Approximate values: calculated results with some random noise added.

Next is the complex formed by Hf-site Sr and O-site C (Sr$_{\mathrm{Hf}}$–C$_{\mathrm{O}}$) in ferroelectric orthorhombic HfO$_{2}$, where approximate r2SCAN puts the lowest energy found relative to the nearest pair (charge -4, 4.16 Å apart) at -1.1 eV.
Checked the approximate r2SCAN lowest energy found relative to the nearest pair (charge +3, 3.61 Å apart) for S on C's site next to vanadium (V, which isn't a vacancy) on Si's site in 4H-SiC (P63mc) and got about 0.66 eV.
Approximate r2SCAN | the complex formed by Ga-site Sn and Ga-site Sn (Sn$_{\mathrm{Ga}}$–Sn$_{\mathrm{Ga}}$) in wurtzite GaN | lowest energy found relative to the nearest pair (charge +2, 4.5 Å apart) | about -0.3 eV
Turning to the complex formed by Hf-site Ti and O-site N (Ti$_{\mathrm{Hf}}$–N$_{\mathrm{O}}$) in monoclinic HfO$_{2}$, the approximate r2SCAN lowest energy found relative to the nearest pair (charge -1, 4.45 Å apart) amounts to 0.22 eV.
System: the complex formed by the O vacancy and Y-site Zr (V$_{\mathrm{O}}$–Zr$_{\mathrm{Y}}$) in cubic Y$_{2}$O$_{3}$; functional: approximate r2SCAN; lowest energy found relative to the nearest pair (charge +3, 4.0 Å apart): -0.2 eV.
Approximate r2SCAN predicts the lowest energy found relative to the nearest pair (charge +1, 4.81 Å apart) for the complex formed by the O vacancy and Zr-site La (V$_{\mathrm{O}}$–La$_{\mathrm{Zr}}$) in m-ZrO$_{2}$ to be about 0.71 eV.
The approximate r2SCAN value of the lowest energy found relative to the nearest pair (charge -1, 3.4 Å apart) for C on O's site next to Si on Ga's site in β-Ga2O3 (C2/m) is about 0.13 eV.
The approximate r2SCAN data give the lowest energy found relative to the nearest pair (charge 0, 4.77 Å apart) for O on S's site next to O on S's site in 2H-MoS2 (P63/mmc) as 0.25 eV.
Entry for the complex formed by Al-site Si and Al-site Si (Si$_{\mathrm{Al}}$–Si$_{\mathrm{Al}}$) in 2H-AlN: approximate r2SCAN lowest energy found relative to the nearest pair (charge +2, 4.37 Å apart) = about -0.1 eV.
Approximate r2SCAN lowest energy found relative to the nearest pair (charge -1, 3.28 Å apart) for the complex formed by O-site N and Al-site Ga (N$_{\mathrm{O}}$–Ga$_{\mathrm{Al}}$) in θ-Al$_{2}$O$_{3}$ (No. 12): about 0.4 eV.
The approximate r2SCAN prediction for the lowest energy found relative to the nearest pair (charge +1, 4.54 Å apart) of the complex formed by Ga-site Zn and N-site F (Zn$_{\mathrm{Ga}}$–F$_{\mathrm{N}}$) in α-GaN is about 0.68 eV.
[approximate r2SCAN] The lowest energy found relative to the nearest pair (charge +2, 4.5 Å apart) for the complex formed by N-site S and N-site O (S$_{\mathrm{N}}$–O$_{\mathrm{N}}$) in hexagonal GaN is -0.13 eV.
Result for F on O's site next to Sb on Sn's site in rutile SnO2 (P42/mnm), approximate r2SCAN level, lowest energy found relative to the nearest pair (charge +2, 3.61 Å apart): about -0.42 eV.
If approximate r2SCAN is used for the complex formed by the O vacancy and O-site N (V$_{\mathrm{O}}$–N$_{\mathrm{O}}$) in rhombohedral perovskite LaAlO$_{3}$, the resulting lowest energy found relative to the nearest pair (charge +1, 4.74 Å apart) is about 0.45 eV.
